# Approximate values from a learned model (not first-principles results)

We ran ML-r2SCAN with hybrid band edges on a GaN channel with an a-Sm0.7Mg0.3O1.35 dielectric (remark: a learned potential made the glass; this method failed a lab check; 4f levels left out) and found that its conduction-band offset ΔEc (Sm0.7Mg0.3O1.35 relative to GaN) is 1.24 eV.
We ran ML-r2SCAN with hybrid band edges on a GaN channel with an a-Tm0.6Ga0.4O1.5 dielectric (remark: a learned potential made the glass; this method failed a lab check; 4f levels left out) and found that its conduction-band offset ΔEc (Tm0.6Ga0.4O1.5 relative to GaN) is 1.07 eV.
When an AlGaAs2 channel with an a-La0.6Lu0.4O1.5 dielectric is calculated with ML-r2SCAN with hybrid band edges (remark: a learned potential made the glass; this method failed a lab check), the conduction-band offset ΔEc (La0.6Lu0.4O1.5 relative to AlGaAs2) is 1.27 eV.
When amorphous B0.8Sc0.2O1.5 on 4H-SiC is calculated with ML-r2SCAN with hybrid band edges (remark: a learned potential made the glass; this method failed a lab check), the conduction-band offset ΔEc (B0.8Sc0.2O1.5 relative to 4H-SiC) is 2.68 eV.